| Crystal | Symmetry | Theory | Electron effective mass [m_e] |
|---|---|---|---|
| Y2Ag2Te2SeO | Cm | ML-r²SCAN+rVV10 | 0.48 |
| ZnPSeS2 | C2/m | ML-r²SCAN+rVV10 | 0.29 |